Surrogate-model predictions

crystal, method, remark, W_sep [J/m²]
Pm-3m BaNbO3(110)/P4/mmm FePt(101) stack, ML-r2SCAN+rVV10, -, 1.32
polar orthorhombic hafnia-structured ZrO2(210)/Os(0001) interface, ML-r2SCAN+rVV10, this method failed a lab check: a work of adhesion's change between two substrates, 1.93
Fd-3m HfMo2(100)/P2/c ScNbO4(110) stack, ML-r2SCAN+rVV10, this method failed a lab check: work of separation, 2.38
Pbam Y4C5(100) on R-3 Ba2BiSbO6(10-11), ML-r2SCAN+rVV10, this method failed a lab check: work of separation, 1.58
R32 Ni3S2(10-11) on Fm-3m Co2MnAl(110), ML-r2SCAN+rVV10, -, 2.36
Pm-3m YB6(111)/R-3m Ba3Nb2O8(0001) stack, ML-r2SCAN+rVV10, this method failed a lab check: work of separation, 1.08
P-3m1 HfTe2(0001)/Cmcm BaCu4S3(010) stack, ML-r2SCAN+rVV10, this method failed a lab check: work of separation, 0.47
P4_2/nmc Nb4O5(100)/Pna2_1 MgSiN2(100) stack, ML-r2SCAN+rVV10, this method failed a lab check: work of separation, 2.96